We used a machine-learned model to estimate what the named method would give for every value below; these are not calculations or measurements. Some random noise has been added.

For the binding energy (positive if they attract) (between neutral defects) for P on N's site next to Se on N's site in BN (F-43m), the ML-DFT-HSE06 value is about 1.1 eV.
[ML-DFT-HSE06] The attachment energy (one extra neutral interstitial joining a neutral cluster, positive if bound) for C at an interstitial site added to a complex of one vacancy and three P on adjoining lattice sites in diamond-cubic Ge is about 2.44 eV.
Checked the ML-DFT-HSE06 sequential binding energy (energy with which the preformed neutral cluster holds one further neutral interstitial) for the N_i defect attached to the dopant-decorated vacancy B4V in α-Ge and got 4.1 eV.
Next is the Cu interstitial sitting between the Au film and the SiGe (001) surface (remark: an idealized interface), where ML-DFT-r2SCAN puts the interface segregation energy at -1.3 eV.
The entry for the V$_3$Pd (relaxed from COD 1523039)/Si (111) interface with the O interstitial (remark: an idealized interface) records the ML-DFT-r2SCAN dopant segregation energy (positive if the dopant prefers the semiconductor interior to every interface site) as -0.43 eV.
When the Cl_Si-Ru_Si associate in diamond cubic Si (Fd3̄m) is treated with ML-DFT-HSE06, the binding energy (positive if they attract) (between neutral defects) is 1.9 eV.
Using ML-DFT-HSE06, we find that the pairing energy (energy cost of separating the pair) for neutral pair from neutral constituents for a defect pair of a C substitutional on Ga and a Te substitutional on Sb in gallium antimonide is about 0.4 eV.
ML-DFT-HSE06 predicts the binding energy of the complex (neutral defects, positive if bound) for a defect pair of a missing Ge atom and a Fe substitutional on Si in zinc-blende Si0.5Ge0.5 (an ordered alloy) to be about 1.9 eV.
This section concerns Mg on Ti's site next to Se on O's site in tetragonal SrTiO3 (I4/mcm), whose binding energy (neutral defects, energy released on pairing) in ML-DFT-HSE06 is 0.7 eV.
Applied to one Sc atom in an interstitial position at the boundary between Si (001) and a film of TaYO$_4$ (remark: an idealized interface; a learned potential made the glass), ML-DFT-r2SCAN gives the interfacial segregation energy as -2.9 eV.
Modelling one Ni atom in an interstitial position at the boundary between Si (111) and a film of Zr$_5$Ge$_3$ (Mn5Si3 type) (remark: an idealized interface) with ML-DFT-r2SCAN, one finds that the segregation energy is -1.9 eV.
The table lists the ML-DFT-r2SCAN segregation energy (dopant energy at the best interface site minus that inside the semiconductor) for an interface between ScGa$_2$ (relaxed from COD 1523235) and Si (001) containing a single Na interstitial (remark: an idealized interface) as -0.68 eV.
